Predictions of a model fitted to DFT for known or invented materials (not simulated directly).

Zr2Se3S in Pmn21, No. 31, fluorine-for-sulfur substitution by ML-r2SCAN with HSE06 band edges (remark: further charges may be stable) → (1+/0) level relative to the valence band maximum 1.16 eV
Ra2PdAs2O8 in C2/m, No. 12 by ML-DFT-r2SCAN → G-modulus 19.0 GPa
TiPt3/aluminum nitride (10-10) interface by ML-DFT-r2SCAN → interfacial energy 1.98 J/m²
GeAu2O4 in Cmmm, No. 65, (101) slab by ML-DFT-r2SCAN → CO adsorption energy (r2SCAN) -0.99 eV
Na3UFeSe6 in P1, at 300 K by ML-r2SCAN+rVV10 → lattice thermal conductivity κ_pure of isotopically pure material 0.65 W m⁻¹ K⁻¹
palladium(100) on Ba2ZnN2(110), fit 4 by ML-r2SCAN+rVV10 with HSE06 band edges (remark: this method failed a lab check) → φBn 0.22 eV
ZnMg2S3 in Cc, No. 9 by ML-r2SCAN+rVV10 → average LTC at 300 K excluding isotope scattering, from r2SCAN Boltzmann transport calculations 13.5 W m⁻¹ K⁻¹
Hf5Sn3 on CdTe(110) by ML-r2SCAN with HSE06 band edges (remark: this method failed a lab check) → φBn -0.03 eV
Y8Co3ZnO16 in P-4m2, No. 115 by ML-DFT-r2SCAN → G-modulus 55 GPa
Ti5Si3 in I4/mcm, No. 140, (100) slab by ML-DFT-r2SCAN → electron work function 3.78 eV
Ga0.5Al0.5N–Al0.8125In0.1875N heterointerface on GaN(0001) by ML-HSE06 + spin-orbit coupling (remark: this method failed a lab check) → valence band offset (first layer relative to the second layer) -0.03 eV
ZnBeGe2Se4 in I-42m, No. 121, aluminum-for-beryllium substitution by ML-r2SCAN with HSE06 band edges (remark: further charges may be stable) → (1+/0) level relative to the valence band maximum 1.07 eV